# Output of a DFT surrogate for real and hypothetical materials (not calculations)

ML-r²SCAN+U run on PdCr2SiO4 in No. 8 finished: elastic modulus c44 = 43.5 GPa
ML-DFT-r2SCAN run on Zn4Co3Ni3Rh2 in P2/m finished: elastic modulus c44 = 88.6 GPa
ML-r²SCAN+rVV10 run on C10H10Pt2S2 in No. 15 finished: elastic modulus c44 = 10.3 GPa
ML-DFT-r2SCAN run on LiCo5S8 in F-43m finished: elastic modulus c44 = 49.8 GPa
ML-DFT-r2SCAN run on Sr6CoRuLi2 in Amm2 finished: elastic modulus c44 = 10.5 GPa
ML-DFT-r2SCAN run on YMn12Al16Ni3 in No. 6 finished: elastic modulus c44 = 78.7 GPa
ML-DFT-r2SCAN run on Ni6ZnGa5 in No. 187 finished: elastic modulus c44 = 56.8 GPa
ML-DFT-r2SCAN run on MgCr3Pt3P4 in No. 187 finished: elastic modulus c44 = 58.7 GPa
ML-DFT-r2SCAN run on CuP3O9 in No. 9 finished: elastic modulus c44 = 54.3 GPa
ML-DFT-r2SCAN run on Sc4NiSi8 in Pmm2 finished: elastic modulus c44 = 78.0 GPa
ML-DFT-r2SCAN run on MgZn2Te3 in No. 9 finished: elastic modulus c44 = 18.4 GPa
ML-DFT-r2SCAN run on MgSbAl2 in Cmcm finished: elastic modulus c44 = 17.8 GPa
ML-DFT-r2SCAN run on NdOI in No. 129 finished: elastic modulus c44 = 13.9 GPa
ML-DFT-r2SCAN run on MgAlRhO4 in No. 91 finished: elastic modulus c44 = 109.6 GPa
ML-DFT-r2SCAN run on Zr2Ti3Ge in P63/mmc finished: elastic modulus c44 = 60.8 GPa
ML-r²SCAN+rVV10 and r²SCAN run on CuInSiSe4 in No. 82 finished: elastic modulus c44 = 31.8 GPa
ML-r²SCAN+U run on VPO4 in Pna21 finished: elastic modulus c44 = 70.1 GPa
ML-DFT-r2SCAN run on In5SnO8 in No. 216 finished: elastic modulus c44 = 35.4 GPa
ML-DFT-r2SCAN run on C4Mn5Zn in P4/mmm finished: elastic modulus c44 = 104.9 GPa
ML-DFT-r2SCAN run on EuMg2As2 in No. 139 finished: elastic modulus c44 = 25.3 GPa
ML-DFT-r2SCAN run on La2Pt4GaZn in No. 164 finished: elastic modulus c44 = 32.8 GPa
ML-r²SCAN+rVV10 run on Sc4AsP2S in No. 12 finished: elastic modulus c44 = 82.9 GPa
ML-DFT-r2SCAN run on La3Ag3Pt8 in No. 71 finished: elastic modulus c44 = 41.6 GPa
ML-DFT-r2SCAN run on Hf4CoNi in No. 123 finished: elastic modulus c44 = 71.0 GPa